Surrogate-model predictions

Q: What does estimated HSE06 give for Sr in place of one Ga atom paired with an extra, interstitial Cl atom in wurtzite GaN (P63mc)?
A: The equilibrium binding energy at the conduction band's bottom is 0.23 eV.